Formula, Symmetry, Theory, Result
Bi2Ge3O9, P63/m, ML-r2SCAN meta-GGA, orientation-averaged linear expansion coefficient α(300 K) 5 ppm/K
YLa2O3, P-3m1, "ML-r2SCAN+rVV10, quasi-harmonic to first order", r²SCAN orientation-averaged coefficient of linear thermal expansion at 300 K 10 ppm/K
Ag15Ti, Pmmm, "ML-r2SCAN, quasi-harmonic to first order", r²SCAN orientation-averaged coefficient of linear thermal expansion at 300 K 19 ppm/K
Li2Mn3Si3B, P-1, ML-r2SCAN meta-GGA, orientation-averaged linear expansion coefficient α(300 K) 16 ppm/K
Co5B3, I4/mcm, ML-r2SCAN meta-GGA, orientation-averaged linear expansion coefficient α(300 K) 9 ppm/K
Li2GeN2, P21/c, "ML-r2SCAN+rVV10, quasi-harmonic to first order", r²SCAN orientation-averaged coefficient of linear thermal expansion at 300 K 14 ppm/K
Be3CdSe4, I41md, ML-r2SCAN meta-GGA, orientation-averaged linear expansion coefficient α(300 K) 8 ppm/K
SnZr2CsNO9, C2221, "ML-r2SCAN, quasi-harmonic to first order", r²SCAN orientation-averaged coefficient of linear thermal expansion at 300 K 8 ppm/K